* interface of Ga0.6875In0.3125As with Ga0.1875Al0.8125As on GaAs(001): ML-HSE06 + SOC (remark: this method failed a lab check) hole barrier from the first layer into the second 0.59 eV
* GaSb/In0.0625Al0.9375Sb on InAs(001): ML-HSE06 + SOC (remark: this method failed a lab check) hole barrier from the first layer into the second 0.39 eV
* interface of In0.6875Ga0.3125As0.8125P0.1875 with InP0.3125As0.6875 on GaAs(001): ML-HSE06 + SOC (remark: this method failed a lab check) hole barrier from the first layer into the second -0.03 eV
* interface of GaP0.5625As0.4375 with In0.5625Al0.4375As0.4375P0.5625 on InP(001): ML-HSE06 + SOC (remark: this method failed a lab check) hole barrier from the first layer into the second 0.47 eV
* interface of Ga0.5625In0.4375As with Cd0.8125Zn0.1875S on In0.625Al0.375As(001): ML-HSE06 + SOC (remark: this method failed a lab check) hole barrier from the first layer into the second 1.30 eV
* interface of InSb0.9375P0.0625 with Mg0.875Cd0.125Te on MgTe(110): ML-HSE06 + SOC (remark: this method failed a lab check) hole barrier from the first layer into the second 1.41 eV
* Si0.8125Ge0.1875/Al0.6875Ga0.3125As0.8125Sb0.1875 on GaAs(110): ML-HSE06 + SOC (remark: this method failed a lab check) hole barrier from the first layer into the second 0.07 eV
* interface of GaAs with Ga0.625In0.375As on GaAs0.25P0.75(110): ML-HSE06 + SOC (remark: this method failed a lab check) hole barrier from the first layer into the second -0.20 eV
* interface of AlP0.125As0.875 with Al0.875In0.125As on GaAs(110): ML-HSE06 + SOC (remark: this method failed a lab check) hole barrier from the first layer into the second -0.20 eV
* interface of GaAs with Ga0.8125In0.1875As on GaP(001): ML-HSE06 + SOC (remark: this method failed a lab check) hole barrier from the first layer into the second -0.09 eV
* Hg0.4375Zn0.25Cd0.3125Se/In0.5625Ga0.4375As0.125P0.25Sb0.625 on GaSb(110): ML-HSE06 + SOC (remark: this method failed a lab check) hole barrier from the first layer into the second -0.85 eV
* interface of InSb with Al0.875Ga0.125As0.1875Sb0.8125 on InAs0.6875P0.3125(110): ML-HSE06 + SOC (remark: this method failed a lab check) hole barrier from the first layer into the second 0.87 eV